A fitted model's guesses for possibly hypothetical materials:

ML-r2SCAN run on Nb5GaGe3 (P63/mcm) finished: cohesive energy = 5.7 eV/atom
ML-r2SCAN+rVV10 run on monoclinic Cs2Sn2USe4 (C2/m) finished: cohesive energy = 4.0 eV/atom
ML-r2SCAN run on tetragonal Ta2RhPd9 (P4/mmm) finished: cohesive energy = 5.2 eV/atom
ML-r2SCAN run on cubic YPd2Al (Fm-3m) finished: cohesive energy = 4.8 eV/atom
ML-r2SCAN run on ScLiY2 (Cmcm) finished: cohesive energy = 3.4 eV/atom
ML-r2SCAN run on Pt15AgB16 (Cm) finished: cohesive energy = 6.0 eV/atom
ML-r2SCAN run on orthorhombic TaAlCuMo14Ir (Cmc21) finished: cohesive energy = 5.7 eV/atom
ML-r2SCAN run on tetragonal Mn12ZnCr8Ga3 (I4mm) finished: cohesive energy = 3.3 eV/atom
ML-r2SCAN run on orthorhombic Mg2InTaN4 (Pmn21) finished: cohesive energy = 5.1 eV/atom
ML-r2SCAN run on tetragonal Ba5AgIn4 (P4/mmm) finished: cohesive energy = 2.7 eV/atom
ML-r2SCAN+rVV10 run on tetragonal KInSe2 (I4/mcm) finished: cohesive energy = 3.3 eV/atom
ML-r2SCAN run on tetragonal Zr2Au2Bi (P4/mbm) finished: cohesive energy = 4.6 eV/atom